Estimates, from a fitted model

# ML-estimated highest phonon frequency [cm⁻¹]; ML-estimated volume per atom [Å³]; ML-estimated shear modulus G [gigapascals]
Ca2Fe10B3WO24 is 1074 10.4 61
HgTa4S8 is 432 20 32.2
Na4Ni3O6 (P1, No. 1) is 615 11.1 43.9
Hg3O7 is 963 15.3 13.8
Cr2VS4 is 389 16.2 51
ordered Sr0.5Ca0.5Fe2O4 is 794 13.6 40.5
Fe1.091Al1.828Ga0.08O4 (Fd-3m, No. 227) is 783 9.7 86
Si2Pd (Pa-3, No. 205) is 353 15.3 42.6